{"formula": "P4₂/nmc ZrO₂(101) with an I4/m Ta₄N₅(001) overlayer", "xc": "ML-r2SCAN+rVV10", "remark": "this method failed a lab check", "separation work [J m-2]": 2.1}
{"formula": "P2₁/c BaO₂H₂(001) with a P6₃/mmc Ti₂AlC(0001) overlayer", "xc": "ML-r2SCAN+rVV10", "remark": "this method failed a lab check", "separation work [J m-2]": 1.6}
{"formula": "P6₃mc ZnO(101̄0) with a R3̄c NaNO₃(101̄1) overlayer", "xc": "ML-r2SCAN+rVV10", "remark": "this method failed a lab check", "separation work [J m-2]": 0.6}
{"formula": "P6₃mc BeO(0001)A with a Pm3̄m YB₆(110) overlayer", "xc": "ML-r2SCAN+rVV10", "remark": "this method failed a lab check", "separation work [J m-2]": 1.9}
{"formula": "P6₃/mmc Ti₂AlN(0001) with an Im3̄m Nb(110) overlayer", "xc": "ML-r2SCAN+rVV10", "remark": "this method failed a lab check", "separation work [J m-2]": 4.7}
{"formula": "R3̄m Sb(0001) with a Pm3̄m NdHg(110) overlayer", "xc": "ML-r2SCAN+rVV10", "remark": "this method failed a lab check", "separation work [J m-2]": 1.3}
{"formula": "Fm3̄m KBr(100) with a Pnma BaCeO₃(010) overlayer", "xc": "ML-r2SCAN+rVV10", "remark": "this method failed a lab check", "separation work [J m-2]": 0.7}
{"formula": "Fm-3m LiBr(100) on P42/mnm Bi2MgO6(110)", "xc": "ML-r2SCAN+rVV10", "remark": "this method failed a lab check", "separation work [J m-2]": 0.8}
{"formula": "F4̄3m NdPdBi(110) with a P4̄m2 InGaP₂(100) [zincblende (110)] overlayer", "xc": "ML-r2SCAN+rVV10", "remark": "this method failed a lab check", "separation work [J m-2]": 1.3}
{"formula": "P2₁3 FeSi(100) with a P6₃/mcm Sc₅Si₃(0001) overlayer", "xc": "ML-r2SCAN+rVV10", "remark": "this method failed a lab check", "separation work [J m-2]": 3.7}
{"formula": "P4/mmm CoPt(100) on I41/amd Sn(110)", "xc": "ML-r2SCAN+rVV10", "remark": "this method failed a lab check", "separation work [J m-2]": 3.2}
{"formula": "Pmc2₁ ScAlN₂(010) [wurtzite (10-10)] with an I4/mmm RbAgO(110) overlayer", "xc": "ML-r2SCAN+rVV10", "remark": "this method failed a lab check", "separation work [J m-2]": 1.1}